Machine-learning estimates, not calculations

| compound | theory | remark | work of separation [J m-2] |
|---|---|---|---|
| Ba(110)/Si-terminated Ti₃SiC₂(0001) interface | estimated r2SCAN+rVV10 | this method has passed no lab check, and failed one on pairs that react | 2.35 |
| MgBr₂(0001) on Sb₂Te₃(0001) | estimated r2SCAN+rVV10 | - | 0.2 |
| P4/nmm LaSF(001) on Pmc21 InGaN2(100) [wurtzite (11-20)] | estimated r2SCAN+rVV10 | - | 1.91 |
| Cu(001)/β-gallia-structured Ga₂O₃(010) interface | estimated r2SCAN+rVV10 | this method failed a lab check: a work of adhesion's change between two substrates | 1.77 |
| P-4m2 AlInP2(100) [zincblende (110)] on P-3m1 SrMg2As2(0001) | estimated r2SCAN+rVV10 | - | 0.9 |
| NaCl(110) on InTaO₄(010) | estimated r2SCAN+rVV10 | - | 0.5 |
| ZrTe₂(0001) on AlP(111)A | estimated r2SCAN+rVV10 | this method failed a lab check: work of separation | 0.52 |
| Ag(100) on NdSF(001) | estimated r2SCAN+rVV10 | this method failed a lab check: work of separation | 1 |
| Sr(001) on ZnO(10−10) (wurtzite structure) | estimated r2SCAN+rVV10 | this method failed a lab check: a work of adhesion's change between two substrates | 1.42 |
| Fm-3m TiN(100) on R-3m NaInS2(10-11) | estimated r2SCAN+rVV10 | this method failed a lab check: work of separation | 0.52 |
| MoSi₂(101) on MgCu₂(111) | estimated r2SCAN+rVV10 | - | 3.37 |
| MgPd(111) on NbSe₂(0001) | estimated r2SCAN+rVV10 | - | 1.49 |
| NbIr(100) on Ti₂O(011̄1) | estimated r2SCAN+rVV10 | - | 4.29 |
| Ba(110)/Ti-terminated Ti₃AlC₂(0001) interface | estimated r2SCAN+rVV10 | this method has passed no lab check, and failed one on pairs that react | 1.71 |
| Pnma Pt2Ge3(100) on I-42d MgGeP2(110) | estimated r2SCAN+rVV10 | this method failed a lab check: work of separation | 1.69 |
| Pd(110) on InBi(001) | estimated r2SCAN+rVV10 | - | 2.76 |